Estimates, from a fitted model

# ML-estimated volume per atom [Å³]; ML-estimated hardness H [gigapascals]; ML-estimated formation enthalpy [eV atom⁻¹]; ML-estimated incompressibility [GPa]
KCe5C2Br10: 30 1.76 -1.95 26.6
Al3Cl5: 27 1.13 -1.46 10.8
NaClO2F2: 14.7 0.67 -1.02 18.0
Co2ZnS4: 16.1 5.2 -0.62 106
Ba3SiCl2: 36 1.60 -1.70 27.2
AlTlCuCl4O: 25 1.42 -1.45 16.3
HgH5Na2PO3: 12.3 1.60 -1.03 22.6
BeAg2SiS4: 19.0 3.15 -0.68 77
DySI: 33 1.68 -2.05 24.6
Cs2LiAlBi2: 36 1.39 -0.53 18.7
LaNi [Pnma, no. 62]: 23 1.80 -0.28 52
Co3FeO6: 9.5 12.0 -1.41 212
Cu0.5Cr2.5Pt: 13.4 6.0 -0.16 185
Nd8ErTe13Br: 31 2.07 -1.69 56
Sr2CuTe0.38W0.62O6 [I4/m, no. 87]: 12.5 7.4 -2.38 134
AuAsTe: 25 2.83 -0.06 41.0
HoEuPd4 [F-43m, no. 216]: 18.6 3.53 -0.86 117
Yb2Si2Ir: 18.8 6.8 -0.91 116
Si4Li10O13 [P-1, no. 2]: 9.7 5.1 -2.81 77
C2F6Mg: 13.5 2.08 -2.32 13.8
CsAuCl4 (cesium tetrachloroaurate): 31 0.65 -1.09 12.1
CeFe6Ga6 [Immm, no. 71]: 14.6 7.3 -0.31 121
YAg2CuF7: 13.9 2.56 -2.50 64
BaHgGeS4: 26 1.76 -1.04 33.8
K10Rb2Mn6AuCl27: 28 0.76 -1.87 18.6
KAlTl2F6 [Fm-3m]: 16.7 1.97 -2.88 40.1
Li2Ga10Se18W: 25 3.30 -0.80 38.1
KLaAs2H2CO7 [P21/c, no. 14]: 13.8 2.68 -1.86 42.8
Ba4Nb1.38Ta0.62WO12: 14.5 6.1 -3.09 98
BGaH10Mo2: 8.2 2.66 0.00 43.9
Cs6Ge10O23: 16.6 5.3 -2.06 59
NaDyH2S2O9: 11.8 2.41 -2.06 48.7